Estimates, from a fitted model

For each compound: ML-estimated Debye temperature [K]; ML-estimated volume per atom [Å³]; ML-estimated linear thermal expansivity [10⁻⁶ K⁻¹]; ML-estimated thermal conductivity [W/(m K)]
HfHg₂As₄O₁₄ 300 13.79 7.3 2.36
AuLuPd₄ 250 16.49 11.9 33.4
BaCo2S2O 280 19.19 13.7 1.67
Ga₀.₉Al₀.₁O 430 14.10 6.5 8.2
K₂MnCl₄ 240 27.5 28.1 1.32
Co₀.₀₁OZn₀.₉₉ (P6₃mc, hexagonal) 420 12.02 4.2 29.1
NaAs₄IO₆ 250 17.55 22.2 2.27
BaTi2H2S6 260 20.2 16.8 0.85
Eu₀.₉Fe₁.₁O 320 15.22 14.2 2.90
SrSi₁₂Pt₄ 300 16.45 9.6 11.6
La6Pd23 260 18.15 11.6 43.9
KPt₀.₄Rh₁.₆As₂ 220 21.0 18.5 11.3
Ti₃P 410 15.32 9.9 5.01
Fe₀.₀₄Ni₀.₉₆ 470 10.97 12.7 117
Fe₀.₉Co₀.₁S₄Sb₂ 240 21.7 13.7 1.37
Al₄O 500 15.90 12.5 26.4
Co0.19Ni0.81 460 10.92 12.7 128
CoTmVSi 360 15.91 9.8 5.1
LuNi₂Si₂C₀.₈O₀.₂ 380 13.14 10.1 16.7
Mo₀.₈₉Re₀.₁₁ (Im-3m, cubic) 440 15.45 5.4 70
NaBaW 130 35.2 22.1 7.6
La₃Pd₃.₉₆Ni₀.₀₄ 170 23.1 14.2 4.93
Te3Pt13 180 16.54 10.0 12.0
KSb₂Fe₂ 190 24.1 27.1 2.36